ML-r²SCAN gives CeZr₇O₁₆ (cerium zirconium oxide) in No. 1 a shear modulus of 88 GPa. ML-r2SCAN+rVV10 predicts that the (0001) surface of In7GaO12 in R-3 (from the bulk band edges) has an ionization potential of 6.8 eV. ML-r2SCANh gives a neutral vacant N site in MgZnBe₄N₄ (magnesium zinc beryllium nitride) in No. 10 (N-rich chemical potentials) a formation energy of 4.5 eV. ML-r²SCAN gives the (110) surface plane of Mn₃Cr₃Fe₁₈Cu₃Ag in No. 8 a surface energy of 2.2 J/m². ML-r2SCAN+U and HSE06 gives Lu₉Co₂B₃O₂₂ in No. 5 an electronic permittivity of 4.4. an ML model of the study of a defect (r2SCAN, against HSE06's band edges) gives a vacant Cu site in LaCu₂ScS₂Se₂ in No. 156 (remark: further charges may be stable) a defect's formation energy in mid-gap, under the growth that favours it of -0.3 eV. ML-r2SCAN with HSE06 band edges predicts that H incorporated on the O sublattice in CsNb₃O₈ (cesium niobium oxide) in No. 63 (remark: further charges may be stable) has a transition level above valence band (+1/0) of 3.7 eV. ML-r²SCAN predicts that LaVO₂(SeO₃) in No. 57 has a mean electron effective mass of 6 electron masses.